Learned estimates of DFT results for possibly hypothetical materials (not calculations).

Calculations on Sc8RuIr2 (C2/m) with ML-r2SCAN yield a plasma frequency of 2.00 eV.